Estimated by a model fitted to DFT

When R-3c Ni3C(01-12) on R-3c Ga2O3(10-11) is calculated with estimated r²SCAN+rVV10 (remark: this method failed a lab check: work of separation), the work of separation is 2.31 J/m².

When the BiTi8O7(010)/Te2O5(100) interface is calculated with estimated r²SCAN+rVV10 (remark: this method failed a lab check: work of separation), the work of separation is 3.03 J/m².

When the Nb(110)/YNiBi(110) interface is calculated with estimated r²SCAN+rVV10 (remark: this method failed a lab check: work of separation), the work of separation is 2.96 J/m².

We ran estimated r²SCAN+rVV10 on the PrB6(111)/Yb(111) interface and found that its work of separation is 1.96 J/m².

When the YCu5(11-21)/Sb2TeSe2(0001) interface is calculated with estimated r²SCAN+rVV10 (remark: this method failed a lab check: work of separation), the work of separation is 1.49 J/m².

We ran estimated r²SCAN+rVV10 on the TiSi2(010) (Fddd)/TmAu(110) interface and found that its work of separation is 2.52 J/m².

When P6/mmm YB2(10-11) on I4/mmm In(101) is calculated with estimated r²SCAN+rVV10, the work of separation is 1.86 J/m².

When the TaN(10-10) (P-62m)/CuRhO2(01-12) interface is calculated with estimated r²SCAN+rVV10 (remark: this method failed a lab check: work of separation), the work of separation is 3.28 J/m².

When Fm-3m ScB12(100) on R-3c Ga2O3(01-12) is calculated with estimated r²SCAN+rVV10 (remark: this method failed a lab check: work of separation), the work of separation is 3.02 J/m².

We ran estimated r²SCAN+rVV10 on the Hf3Si2(100)/InN(10-10) interface (remark: this method failed a lab check: work of separation) and found that its work of separation is 3.23 J/m².

When the Cu3Ge(100)/TbTe(100) interface is calculated with estimated r²SCAN+rVV10, the work of separation is 1.28 J/m².

We ran estimated r²SCAN+rVV10 on Al(001) on YVO4(110) (zircon structure) (remark: this method failed a lab check: a work of adhesion's change between two substrates) and found that its work of separation is 0.91 J/m².